Calculated results with some random noise added

Compound, System, Theory, Transition level below conduction band (+1/0) [eV]
α-Al2O3, Ti_Al–Si_Al complex, approximate HSE, 1.86